## amorphous SiO₂/HfO₂ interface modified by an oxide layer of 50 at.% B and 50 at.% Tm on a cation basis
ML-r2SCAN results
remark: a learned potential made the glass; this method failed a lab check; the HfO2 is largely crystalline
threshold voltage shift ΔVth: -0.191 V

## silicon-tellurium glass (14 at.% Si and 86 at.% Te)
ML-r2SCAN+rVV10 results
remark: a learned potential made the glass
density: 5.19 g/cm^3

## In-Sn-Ge-Zn-O glass (cation ratio In:Sn:Ge:Zn = 44:25:17:14)
ML-r2SCAN+rVV10 results
remark: a learned potential made the glass
density: 6.28 g/cm^3

## beryllium pyrophosphate (1 1 0) (space group C2/m)
ML-RPBE results
ΔE_N (RPBE): 2.67 eV

## amorphous Si60Pb40 oxide
ML-r2SCAN+rVV10 results
remark: a learned potential made the glass
formation energy: -2.46 eV per atom

## RhTe on an AlGaN₂(0001̄) substrate
ML-r2SCAN with HSE06 band edges results
remark: this method failed a lab check
ΦBn: 2.76 eV

## gold (space group Fm3̄m), Zr as a dilute alloying solute
ML-r2SCAN results
solution energy relative to the elemental solute: -1.84 eV

## YScSb₄Te₄Se₆ (space group Cm)
ML-GW (G0W0 from r2SCAN) results
estimated bandgap energy: 1.10 eV

## V₅LiRh₂ (0 0 1) (space group P4̄m2)
ML-r2SCAN results
workfunction: 3.65 eV

## Fm-3m LuS(100) on Pna21 MgSiN2(010)
ML-r2SCAN+rVV10 with HSE06 band edges results
remark: this method failed a lab check
ΦBn: 2.32 eV

## monoclinic Ga₂O₃(100) covered by fluorite CaF₂(110)
ML-r2SCAN+rVV10 with HSE06 band edges results
valence band offset ΔEv (positive if lower in the substrate): -2.10 eV

## In2Ge4Te3S15 (space group Cc)
ML-G0W0 with spin-orbit coupling results
estimated bandgap energy: 2.22 eV